Values estimated by a neural network for real and hypothetical materials (not first-principles results)

Ti3MoC4 (space group P63/mmc), (10-10) surface; ML-DFT (r2SCAN); vacuum work function: 3.99 eV
Pd₄NaS₂Cl₄ (space group Ama2); ML-DFT (r2SCAN); E_form: -0.79 eV atom⁻¹